- triclinic C10Cl10Br6N2O2Th (P-1): ML-r²SCAN+rVV10 estimated minimum vertical band gap in the presence of SOC 2.6 eV
- monoclinic Ba6SbAs2P (P21/c): ML-r²SCAN+rVV10 estimated minimum vertical band gap in the presence of SOC 1.0 eV
- tetragonal Ta2RuPtSi2 (I-42d): ML-HSE estimated minimum vertical band gap in the presence of SOC 1.6 eV
- rhombohedral Ra2PbPuO6 (R-3): ML-HSE estimated minimum vertical band gap in the presence of SOC 2.4 eV
- monoclinic Cs3Ba2PaSe6 (C2/m): ML-r²SCAN+rVV10 estimated minimum vertical band gap in the presence of SOC 1.8 eV
- cubic KAsO3 (Fd-3m): ML-HSE estimated minimum vertical band gap in the presence of SOC 2.5 eV
- monoclinic Rb6Sr6Bi2As3Pd (Cm): ML-r²SCAN+rVV10 estimated minimum vertical band gap in the presence of SOC 0.4 eV
- orthorhombic PdPTe (Pbcn): ML-HSE estimated minimum vertical band gap in the presence of SOC 1.3 eV
- Lu3BeCdP3O14 (P-6m2): ML-HSE estimated minimum vertical band gap in the presence of SOC 5.3 eV
- rhombohedral LaSc3(BO3)4 (R32): ML-r²SCAN estimated minimum vertical band gap in the presence of SOC 4.9 eV
- monoclinic K3Th4TlCu4S12 (P21): ML-r²SCAN+rVV10 estimated minimum vertical band gap in the presence of SOC 1.8 eV
- orthorhombic KTlSe (Pnma): ML-r²SCAN+rVV10 estimated minimum vertical band gap in the presence of SOC 1.5 eV